# Neural-network predictions (not simulated directly)

| Formula | Theory | Remark | Work of separation W_sep [J/m^2] |
|---|---|---|---|
| bilayer of SrAl2S4 | ML-r2SCAN+rVV10 | this method failed a lab check | 0.293 |
| bilayer Sn2Sb2Te5 | ML-r2SCAN+rVV10 | this method failed a lab check | 0.332 |